Machine-learning estimates, not calculations

Interstitial F next to interstitial Si in diamond cubic Si (Fd-3m) was studied in ML-HSE06, where its fixed-charge binding energy (q = -1) equals 1.66 eV.
Within estimated HSE06, substitutional Sn on the Ge site as a nearest neighbour of the Fe_i defect in zinc-blende SiGe (F-43m) (an ordered alloy) is found to have a binding energy of the pair in charge state +1 of 0.09 eV.